ML estimates for real and hypothetical materials:

When TlIn3Se4Br4 (P21/c) is calculated with ML-HSE06, the electronic permittivity is 5.05. We ran ML-r2SCAN on CaC4O4 (I4_1/amd) and found that its static dielectric constant is 6.39. When the TiNi2Ga/Ga2AsSb(110) metal-semiconductor junction is calculated with ML-r2SCAN, the interface energy is 0.74 J/m². When the (0001) surface of SbSiTe3 (R-3) (from the bulk band edges) is calculated with ML-HSE06, the ionization energy is 4.78 eV. We ran ML-r2SCAN+rVV10 on the (0001) surface of KIrS2 (R-3m) and found that its ionization energy is 1.38 eV. When a-Al59Si15B26 is calculated with ML-r2SCAN (remark: a learned potential made the glass), the density is 3.41 g/cm³. We ran ML-HSE06 on the (10-2) surface of BiNb3O9 (P21/m) (from the bulk band edges) and found that its ionization energy is 7.93 eV. We ran ML-r2SCAN on V2BO (P6_3/mmc) and found that its predicted band gap is 0.00 eV.